Estimates, from a fitted model

# ML-estimated band gap energy [eV]; ML-estimated Debye temperature θ_D [K]; ML-estimated thermal conductivity κ [W/(m K)]; ML-estimated highest optical mode frequency [cm⁻¹]
BaTe0.6Mo2W0.4O9 | 3.0, 296, 1.2, 1005
Bi2ClO2F | 3.4, 218, 1.0, 548
EuCdSiS4 | 2.6, 255, 1.4, 508
Rb2MoSe4 | 1.8, 133, 0.9, 359
HfNbS4 | 0.73, 259, 4.2, 382
Li2(N3)I | 4.6, 229, 2.1, 1572
Ta2S5 | 0.8, 236, 3.0, 476
Ti2S5 | 0.9, 346, 3.1, 501